# Neural-network predictions for real and hypothetical materials (not simulated directly)

formula; symmetry; case; method; remark; result
CdAs2 (100)/AlAs (100) interface; -; -; ML-r2SCAN+rVV10 with HSE06 band edges; -; valence offset (film less substrate) 0.4 eV
CoScTe; F-43m; -; ML-r2SCAN meta-GGA; -; energy of formation -0.8 eV per atom
In0.6875Al0.3125As0.75Sb0.25/In0.6875Ga0.3125As0.5P0.5 heterostructure, pseudomorphic on GaSb(001); -; -; ML-HSE06 + SOC; this method failed a lab check; hole barrier from the first layer into the second 0.1 eV
LaGaN2; I-42d; -; ML-HSE06 hybrid DFT; -; electronic permittivity 6.8
LiRhO2 (0001) with a Ru (10-10) overlayer; -; -; ML-r2SCAN+rVV10; this method failed a lab check; work of separation 1.4 J/m²
Se-Si-Sb glass (14 at.% Si and 11 at.% Sb, balance Se); -; -; ML-r2SCAN+D3; a learned potential made the glass; estimated gap without tail states 1.6 eV
ordered Cs0.5Rb0.5Ag2Cl3; Immm; -; ML-HSE06 hybrid DFT; -; electronic permittivity 3.3
ordered Ba0.75Sr0.25TiO3; I4mm; O diffusion via vacancies, ion charge: -2, path: the easiest; ML-r2SCAN on a learned potential's paths; -; migration barrier 0.6 eV